Estimated by a model fitted to DFT

[ML-estimated r2SCAN+rVV10] tetragonal TaAs(001) on a tetragonal Sr2TiO4(001) substrate (remark: this method failed a lab check: work of separation): work of separation = 1.42 J/m²
[ML-estimated r2SCAN+rVV10] tetragonal ZrO2(100) on a cubic Lu2O3(110) substrate: work of separation = 3.2 J/m²
[ML-estimated r2SCAN+rVV10] C40 NbGe2(10-10) on a rock-salt NdN(100) substrate (remark: this method failed a lab check: work of separation): work of separation = 1.8 J/m²
[ML-estimated r2SCAN+rVV10] P4/nmm CaHBr(001) on Fm-3m BaF2(111): work of separation = 0.25 J/m²
[ML-estimated r2SCAN+rVV10] cubic TiN(100) on a hexagonal CaAgAs(10-10) substrate (remark: this method failed a lab check: work of separation): work of separation = 1.11 J/m²
[ML-estimated r2SCAN+rVV10] antifluorite Na2O(110) on a trigonal Ag2BaS2(0001) substrate: work of separation = 0.95 J/m²
[ML-estimated r2SCAN+rVV10] I4/mcm W2B(001) on Fm-3m SrO(100) (remark: this method failed a lab check: work of separation): work of separation = 1.56 J/m²
[ML-estimated r2SCAN+rVV10] cubic YPt3(100) on a cubic PtSn2(111) substrate: work of separation = 2.74 J/m²